formula, space group, method, lowest plasmon [eV]
CaZrN, "Imma, orthorhombic", ML-r2SCAN, 12
LaMn2Sb2, P4/nmm, ML-r2SCAN, 14
Ir5Co9V4Be15Ca, "Pmmm, orthorhombic", ML-r2SCAN, 20
Sr2W6Si3, P-62m, ML-r2SCAN, 17